compound	space group	theory	result
BaCaPF	P4/nmm, no. 129	ML-r²SCAN+rVV10 shifted to the HSE06 gap	birefringence at long wavelengths 0.07
SAgAs$_2$	Pnma, no. 62	ML-r²SCAN	interband ε2 (0.5 eV) 9
CdI$_2$	P$\bar{3}$m1, no. 164	ML-r²SCAN with spin–orbit coupling	valence spin splitting coefficient α 0.000 eV Å
Nb6Zn3Sn4Au6S20	Cm	ML-r²SCAN	net magnetic moment 0.00 μB per atom